Values estimated by a neural network

According to ML-r²SCAN, Mo$_6$Nb$_5$Ta$_7$W$_{11}$ in No. 162 has a bulk modulus of 255 GPa.

According to ML-r2SCAN+rVV10, the (110) surface of AlSb in P42/mnm has a surface energy of 0.6 J/m2.

According to an ML model of a learned potential, a-GeAsSeS (atomic ratio Ge:As:Se:S = 45:6:37:12) has a density of 4.4 g/cm³.

According to ML-r2SCAN with hybrid band edges, a-Al$_{0.5}$B$_{0.5}$O$_{1.09}$N$_{0.27}$ on a silicon substrate (remark: a learned potential made the glass; this method failed a lab check) has an electron barrier of 2.2 eV.

At the ML-r²SCAN level, a (011)-oriented surface of Se$_2$Tb$_2$Te in No. 71 (remark: 4f levels left out) shows an ionization potential of 5.8 eV.

According to ML-r²SCAN, a dilute Ir solute in Au in Im-3m has a heat of solution from its element of 1.3 eV.

At the ML-r2SCAN+rVV10 level, the (11-1) surface of Sr2SbN3 in C2/m shows an ionization potential of 3.0 eV.

At the ML-r2SCAN+rVV10 level, monolayer MoSSe (S side down) on Td-MoTe2 shows a unrelaxed work of separation of 0.3 J/m².

According to ML-r²SCAN, Al$_3$Cu$_7$Hf$_3$Ni$_3$Pd$_2$ in No. 216 has a plasma frequency of 3.0 eV.

According to ML-r²SCAN, Cu$_3$LaY$_2$ in No. 65 has a bulk modulus of 67 GPa.

According to ML-DD-RSH-CAM, a carbon-on-arsenic substitution (C$_{\mathrm{As}}$) in As$_2$Cu in No. 14 (remark: further charges may be stable) has a transition level above valence band (0/-1) of 0.0 eV.

According to ML-r2SCAN+rVV10, titanium carbide (100)/magnesium heptaboride (011) (remark: this method failed a lab check) has a work of separation of 2.3 J/m².

At the ML-r²SCAN level, HLiO$_3$PTl in No. 5 shows a static dielectric constant of 12.

According to ML-r2SCAN+U, NiNb2O6 in P4/nmm has an estimated band gap of 2.3 eV.

According to ML-r²SCAN, WMoGaN2 in Pmmn has an estimated band gap of 0.0 eV.

According to ML-r²SCAN, K2BeSnS4 in I-4 has a mean linear thermal expansion at 300 K of 20 ppm/K.